Estimated by a model fitted to DFT

hexagonal Hf5Al3N (10-10) on a cubic LaCd (100) substrate by ML-estimated r2SCAN+rVV10 -> work of separation 2.4 J/m²
cubic Nb3Sn (111) on a rhombohedral NiBr2 (0001) substrate by ML-estimated r2SCAN+rVV10 (remark: this method failed a lab check: work of separation) -> work of separation 0.6 J/m²
orthorhombic MoP2 (010) on a tetragonal TaTe4 (100) substrate by ML-estimated r2SCAN+rVV10 -> work of separation 0.5 J/m²
bcc Nb (110) on a hexagonal Li3P (10-10) substrate by ML-estimated r2SCAN+rVV10 (remark: this method failed a lab check: work of separation) -> work of separation 1.3 J/m²
Mg (0001)–Ca-terminated CaSnO3 (010) interface by ML-estimated r2SCAN+rVV10 (remark: this method failed a lab check: a work of adhesion's change between two substrates) -> work of separation 1 J/m²
tetragonal CrO2 (101) on a cubic VH2 (111) substrate by ML-estimated r2SCAN+rVV10 -> work of separation 2.4 J/m²
cubic Mo3Si (110) on an orthorhombic KAs (001) substrate by ML-estimated r2SCAN+rVV10 (remark: this method failed a lab check: work of separation) -> work of separation 0.8 J/m²
cubic LaRh2 (111) on a C15 YPt2 (111) substrate by ML-estimated r2SCAN+rVV10 -> work of separation 3.9 J/m²
hexagonal AuSn (10-10) on a L21 Co2FeAl (100) substrate by ML-estimated r2SCAN+rVV10 -> work of separation 2.9 J/m²
TiSi2 (010) [Cmcm] on a trigonal Sc2C (01-11) substrate by ML-estimated r2SCAN+rVV10 -> work of separation 2.7 J/m²
Ima2 Ba2In2O5(100) on F-43m CdS(100) by ML-estimated r2SCAN+rVV10 -> work of separation 2.3 J/m²
hexagonal Ti2InN (0001) on a hexagonal ZrB2 (0001) substrate by ML-estimated r2SCAN+rVV10 -> work of separation 8 J/m²
rhombohedral Ba2NF (01-12) on a cubic CsPbF3 (110) substrate by ML-estimated r2SCAN+rVV10 -> work of separation 0.3 J/m²
I4/mmm ZrH2(101) on Pm-3m NiAl(110) by ML-estimated r2SCAN+rVV10 -> work of separation 2.5 J/m²
cubic YB12 (111) on a CsCl-type TmTl (111) substrate by ML-estimated r2SCAN+rVV10 -> work of separation 3.3 J/m²
cubic GaP (110) on a tetragonal Ba4Sb2O (001) substrate by ML-estimated r2SCAN+rVV10 -> work of separation 0.6 J/m²
hexagonal NbN (10-10) on a tetragonal Mo3B2 (201) substrate by ML-estimated r2SCAN+rVV10 -> work of separation 3.3 J/m²
tetragonal NbP (101) on a cubic NdSe (100) substrate by ML-estimated r2SCAN+rVV10 -> work of separation 2.2 J/m²
monoclinic TaSe3 (001) on a pyrite-type PtAs2 (110) substrate by ML-estimated r2SCAN+rVV10 (remark: this method failed a lab check: work of separation) -> work of separation 0.7 J/m²
4H-CdBr2 (0001) [4H polytype] on a tetragonal Ba2OTe (001) substrate by ML-estimated r2SCAN+rVV10 -> work of separation 0.3 J/m²
Rh (111)–Sn-terminated SrSnO3 (010) interface by ML-estimated r2SCAN+rVV10 (remark: this method failed a lab check: a work of adhesion's change between two substrates) -> work of separation 2.2 J/m²
Fm-3m Yb(111) on P42/nmc ZrO2(101) by ML-estimated r2SCAN+rVV10 (remark: this method failed a lab check: work of separation) -> work of separation 1.5 J/m²
tetragonal V8N (110) on a cubic ScSb (100) substrate by ML-estimated r2SCAN+rVV10 -> work of separation 2.8 J/m²
β-W (100) on an orthorhombic AlGaN2 (010) [wurtzite (10-10)] substrate by ML-estimated r2SCAN+rVV10 (remark: this method failed a lab check: work of separation) -> work of separation 3.3 J/m²
cubic InP (110) on an orthorhombic ScAlN2 (010) [wurtzite (10-10)] substrate by ML-estimated r2SCAN+rVV10 -> work of separation 1.3 J/m²
Pb (111)–W2C (101) interface by ML-estimated r2SCAN+rVV10 (remark: this method has passed no lab check, and failed one on pairs that react) -> work of separation 2.2 J/m²
bcc W (110) on an orthorhombic Ti6Ge5 (010) substrate by ML-estimated r2SCAN+rVV10 -> work of separation 4.5 J/m²
orthorhombic RbO (011) on an orthorhombic CaNb2O4 (010) substrate by ML-estimated r2SCAN+rVV10 -> work of separation 1.2 J/m²
C2/c Bi2Se3O10(100) on Cmc21 Bi2GeO5(100) by ML-estimated r2SCAN+rVV10 -> work of separation 0.7 J/m²
hexagonal BaAgP (10-10) on a cubic InAs (100) substrate by ML-estimated r2SCAN+rVV10 -> work of separation 1.1 J/m²
cubic ZrO2 (111) on a rhombohedral B6As (10-11) substrate by ML-estimated r2SCAN+rVV10 -> work of separation 1.5 J/m²
CsCl-type PrHg (111) on a tetragonal Sr2ZnN2 (001) substrate by ML-estimated r2SCAN+rVV10 (remark: this method failed a lab check: work of separation) -> work of separation 1.4 J/m²